Estimated by a model fitted to DFT

At the ML-estimated r2SCAN+rVV10 level, a film of HoRh(110) on Ba3Nb2O8(01-12) (remark: this method failed a lab check: work of separation) shows an ideal work of separation (W_sep) of 1.23 J/m^2.

At the ML-estimated r2SCAN+rVV10 level, a film of BP(110) on LaFeO3(100) shows an ideal work of separation (W_sep) of 2.03 J/m^2.

According to ML-estimated r2SCAN+rVV10, a film of Ag2O3(010) on NaCl(100) has an ideal work of separation (W_sep) of 0.69 J/m^2.

At the ML-estimated r2SCAN+rVV10 level, a film of PtSe2(0001) on KBr(110) (remark: this method failed a lab check: work of separation) shows an ideal work of separation (W_sep) of 0.27 J/m^2.

At the ML-estimated r2SCAN+rVV10 level, a film of ZrCl2(0001) on RbTmO2(0001) shows an ideal work of separation (W_sep) of 0.17 J/m^2.

At the ML-estimated r2SCAN+rVV10 level, a film of Co2MnGa(110) on ZrB2(0001) shows an ideal work of separation (W_sep) of 4.81 J/m^2.

At the ML-estimated r2SCAN+rVV10 level, Pnma Sr2Ge(010) on P-3m1 BaMg2Sb2(0001) shows an ideal work of separation (W_sep) of 1.09 J/m^2.

According to ML-estimated r2SCAN+rVV10, a film of CuS2(110) on PtSb(10-10) has an ideal work of separation (W_sep) of 0.73 J/m^2.

According to ML-estimated r2SCAN+rVV10, a film of TiN(100) on PdSe2(001) (remark: this method failed a lab check: work of separation) has an ideal work of separation (W_sep) of 1.27 J/m^2.

According to ML-estimated r2SCAN+rVV10, Ba(110) on CaCO3(10−14) (calcite structure) (remark: this method failed a lab check: a work of adhesion's change between two substrates) has a separation work of 0.54 J/m^2.

At the ML-estimated r2SCAN+rVV10 level, a film of CoSn(20-21) on ZnGeN2(100) (remark: this method failed a lab check: work of separation) shows an ideal work of separation (W_sep) of 1.88 J/m^2.

At the ML-estimated r2SCAN+rVV10 level, a film of TaC(100) on TaSi2(10-10) shows an ideal work of separation (W_sep) of 2.72 J/m^2.